Approximate values from a learned model for possibly hypothetical materials (not simulated directly)

TcCo2Ga4 (P4/mmm) by ML-r2SCAN meta-GGA → ħω_p 3.9 eV
NiFeYP₂ (I4̄m2) by ML-r2SCAN meta-GGA → ħω_p 3.2 eV
Sc2ZrN (Immm) by ML-r2SCAN meta-GGA → ħω_p 3.3 eV
Nb₁₅Ni₂Sb₈Mo₃ (P4̄m2) by ML-r2SCAN meta-GGA → ħω_p 2.3 eV
Ag₃Ga₂Ca₄ (C2/m) by ML-r2SCAN meta-GGA → ħω_p 3.2 eV
Mo₃Zn₅NbTiZr₆ (I4₁md) by ML-r2SCAN, from the Fermi surface → mean free-carrier plasma frequency ω_pl 2.7 eV
SnGaIr₂Ba (P4/nmm) by ML-r2SCAN meta-GGA → ħω_p 3.6 eV
YCu₃Ba₈ (R3̄m) by ML-r2SCAN+rVV10 → ħω_p 1.9 eV
Rh₃₀Mo₃Cr₂Ti₂₅ (I4₁/a) by ML-r2SCAN meta-GGA → ħω_p 2.5 eV
Rh₃PtNi₃ZnSc₈ (R3m) by ML-r2SCAN meta-GGA → ħω_p 4.1 eV
LaZrAs (Pmmn) by ML-r2SCAN meta-GGA → ħω_p 2.9 eV
CuHf2S4 (Fd-3m) by ML-r2SCAN+rVV10, from the Fermi surface → mean free-carrier plasma frequency ω_pl 3.4 eV
TiSe (P-6m2) by ML-r2SCAN meta-GGA → ħω_p 1.1 eV
ordered Ba₀.₅Sr₀.₅Sn₂ (F4̄3m) by ML-r2SCAN meta-GGA → ħω_p 1.6 eV
TlBi₃ (Pm3̄m) by ML-r2SCAN meta-GGA → ħω_p 8.1 eV
AuCoMn₂ (P4/mmm) by ML-r2SCAN meta-GGA → ħω_p 4.5 eV
Hf₂CN (P4/mmm) by ML-r2SCAN meta-GGA → ħω_p 6.7 eV
Ni₅Hf₂B₄ (Iba2) by ML-r2SCAN meta-GGA → ħω_p 2.9 eV
CuNi₄Co (R3̄m) by ML-r2SCAN meta-GGA → ħω_p 6.5 eV
BiRhMg₄ (C2/c) by ML-r2SCAN meta-GGA → ħω_p 2.8 eV
Pt₃Ti₇ (C2/m) by ML-r2SCAN meta-GGA → ħω_p 2.5 eV
PtInMg (P3̄) by ML-r2SCAN meta-GGA → ħω_p 4.7 eV
ZrNbSiNi₄Ge (P4/mmm) by ML-r2SCAN meta-GGA → ħω_p 3.7 eV
Ir₃Os₃W (P6₃/m) by ML-r2SCAN meta-GGA → ħω_p 4.5 eV
CoFe₂Cr₃V₃Nb₃ (P3̄) by ML-r2SCAN meta-GGA → ħω_p 2.8 eV
Mn₃VNb₂ (P4/mmm) by ML-r2SCAN meta-GGA → ħω_p 4.4 eV
Ti₂CrGa₂CuS₈ (Cm) by ML-r2SCAN meta-GGA → ħω_p 0.3 eV
V₂ZrCa (P4/mmm) by ML-r2SCAN meta-GGA → ħω_p 2.6 eV
GaIr₂As (Pmn2₁) by ML-r2SCAN meta-GGA → ħω_p 4.2 eV
Pd₂CrAl₂Mn₂Sc₃ (Cmmm) by ML-r2SCAN meta-GGA → ħω_p 2.5 eV
TeNiP (P6̄2m) by ML-r2SCAN meta-GGA → ħω_p 3.9 eV
Ga₂In₄ScCa₅ (Pmma) by ML-r2SCAN meta-GGA → ħω_p 3.5 eV